Output of a DFT surrogate for known or invented materials (not first-principles results).

amorphous Ti86Si14 oxide by ML-HSE06 (remark: a learned potential made the glass) → estimated gap with tail states 3.87 eV
KBiS2 (10-14)/HfSe3 (001) heterointerface by ML-r²SCAN+rVV10 with HSE06 band edges → valence offset (film less substrate) 0.28 eV
Rb6CaSn2O8 [R-3] by ML-r²SCAN+U → mean electron mass 0.43 electron masses
CdZnTe2 (100) [zincblende (110)]/La2Hf2O7 (110) interface by ML-r²SCAN+rVV10 (remark: this method failed a lab check) → work of separation 0.42 J/m²
Rh3SeS2O12F3 [P-1] by ML-r2SCAN (remark: without LO-TO splitting) → top optical phonon 1170 cm⁻¹
LiSb6H4O21 [P4/m], (121) surface by ML-RPBE → adsorption energy of O by RPBE 2.69 eV
HfO2 with a Sb3Al metal gate, interfacial oxygen 2 nm⁻² by ML-r2SCAN (remark: a learned potential made the glass; this method failed a lab check) → effective work function 4.00 eV
amorphous Si–Ge–Al–Te–O (15.6 at.% Si, 8.3 at.% Ge, 8.3 at.% Al, 2.4 at.% Te and 65.3 at.% O) by ML-r2SCAN (remark: a learned potential made the glass) → static dielectric constant 5.42
amorphous Zn–Ga–Zr–Sn–O (22.6 at.% Zn, 10.7 at.% Ga, 6.8 at.% Zr, 2.6 at.% Sn and 57.4 at.% O) by ML-r²SCAN+rVV10 (remark: a learned potential made the glass) → density 5.53 g/cm³
amorphous Ag95Zn5 oxide by ML-r2SCAN (remark: a learned potential made the glass) → static dielectric constant 18.1
orthorhombic Mn2Cd4Ba2P2Te5 [Pmmm] by ML-r²SCAN+rVV10 → estimated band gap 0.89 eV
triclinic TaTiBiO6 [P-1] by ML-HSE06 → electronic permittivity 5.24